* amorphous Sn67Ga20Al13 oxide: ML-r²SCAN+rVV10 (remark: a learned potential made the glass) formation energy -1.9 eV/atom
* C–H glass (86 at.% C and 14 at.% H, 1.898 g/cm3): ML-r²SCAN+rVV10 (remark: a learned potential made the glass) formation energy 0.4 eV/atom
* Si0.05Te0.4Se0.55 glass: ML-r²SCAN+rVV10 (remark: a learned potential made the glass) formation energy 0.0 eV/atom
* amorphous Fe64Al26C10: ML-DFT-r2SCAN (remark: a learned potential made the glass) formation energy 0.0 eV/atom
* SiCaYOxNy glass (Si:Ca:Y = 66:21:13, O:N = 17:83): ML-r²SCAN+rVV10 (remark: a learned potential made the glass) formation energy -1.6 eV/atom
* amorphous Si57Ba25La18 oxide: ML-r²SCAN+rVV10 (remark: a learned potential made the glass) formation energy -3.3 eV/atom
* Al0.73Zr0.13Ti0.1Sr0.04O1.595 glass: ML-r²SCAN+rVV10 (remark: a learned potential made the glass) formation energy -3.3 eV/atom
* Ge0.26P0.2Se0.54 glass: ML-r²SCAN+rVV10 (remark: a learned potential made the glass) formation energy -0.1 eV/atom
* Hf0.68Si0.17Ta0.15O2.075 glass: ML-r²SCAN+rVV10 (remark: a learned potential made the glass) formation energy -3.5 eV/atom
* amorphous Bi76W24 oxide: ML-r²SCAN+rVV10 (remark: a learned potential made the glass) formation energy -1.7 eV/atom
* amorphous Bi46La28Ga26 oxide: ML-r²SCAN+rVV10 (remark: a learned potential made the glass) formation energy -2.1 eV/atom
* Si0.54Mg0.35Li0.11O1.485 glass: ML-r²SCAN+rVV10 (remark: a learned potential made the glass) formation energy -2.9 eV/atom
* Al0.42La0.27Hf0.26Zr0.05O1.655 glass: ML-r²SCAN+rVV10 (remark: a learned potential made the glass) formation energy -3.6 eV/atom
* Ti0.26Te0.43Se0.31 glass: ML-r²SCAN+rVV10 (remark: a learned potential made the glass) formation energy -0.6 eV/atom
* Ga0.19Sb0.56Se0.12S0.13 glass: ML-r²SCAN+rVV10 (remark: a learned potential made the glass) formation energy -0.1 eV/atom
* Al0.11Si0.6H0.29 glass (1.875 g/cm3): ML-r²SCAN+rVV10 (remark: a learned potential made the glass) formation energy 0.1 eV/atom
* amorphous C79Si11N10 at 3.084 g/cm³: ML-r²SCAN+rVV10 (remark: a learned potential made the glass) formation energy 0.4 eV/atom
* GeOxNy glass (O:N = 92:8): ML-r²SCAN+rVV10 (remark: a learned potential made the glass) formation energy -1.6 eV/atom
* Sc0.52Zr0.33Hf0.15O1.74 glass: ML-r²SCAN+rVV10 (remark: a learned potential made the glass) formation energy -3.7 eV/atom
* glassy La0.69Ge0.31: ML-r²SCAN+rVV10 (remark: a learned potential made the glass) formation energy -0.5 eV/atom
* amorphous Si73B20Sn7 oxide: ML-r²SCAN+rVV10 (remark: a learned potential made the glass) formation energy -2.8 eV/atom
* Al0.85N0.15 glass (2.513 g/cm3): ML-r²SCAN+rVV10 (remark: a learned potential made the glass) formation energy -0.2 eV/atom
* amorphous Hf68Si32 oxynitride with 50% N: ML-r²SCAN+rVV10 (remark: a learned potential made the glass) formation energy -2.4 eV/atom
* glassy Ni0.52Fe0.19B0.29: ML-DFT-r2SCAN (remark: a learned potential made the glass) formation energy -0.1 eV/atom
* Pb0.79Ca0.21O glass: ML-r²SCAN+rVV10 (remark: a learned potential made the glass) formation energy -1.6 eV/atom
* Ge0.04Sb0.04Te0.41S0.51 glass: ML-r²SCAN+rVV10 (remark: a learned potential made the glass) formation energy 0.1 eV/atom
* amorphous Zr53Ba47 oxynitride with 79% N: ML-r²SCAN+rVV10 (remark: a learned potential made the glass) formation energy -1.9 eV/atom
* Na0.39Y0.37Si0.24O1.23 glass: ML-r²SCAN+rVV10 (remark: a learned potential made the glass) formation energy -3.1 eV/atom
* Sr0.27As0.11Te0.11Se0.51 glass: ML-r²SCAN+rVV10 (remark: a learned potential made the glass) formation energy -0.9 eV/atom
* Si0.75Al0.14Ta0.07In0.04O1.945 glass: ML-r²SCAN+rVV10 (remark: a learned potential made the glass) formation energy -2.9 eV/atom
* glassy Co0.75Zr0.22B0.03: ML-DFT-r2SCAN (remark: a learned potential made the glass) formation energy 0.0 eV/atom
* Zr0.85W0.15O2.15 glass: ML-r²SCAN+rVV10 (remark: a learned potential made the glass) formation energy -3.4 eV/atom